- Ca₄ZrN₄(102̄) slab (P1̄, no. 2): ML-r2SCAN+rVV10 ionization energy 2.56 eV
- SrGeTe₂ (R3m, no. 160), diffusion of interstitial Sr, ion charge: 2, path: the easiest: ML-r2SCAN+rVV10 on a learned potential's paths migration barrier 0.57 eV
- amorphous N-H (4 at.% H, balance N, 3.254 g/cm3): ML-r2SCAN+rVV10 (remark: a learned potential made the glass) formation energy 0.12 eV/atom
- SnGe₂Se (R3̄m, no. 166): ML-r2SCAN+rVV10 estimated band gap 0.00 eV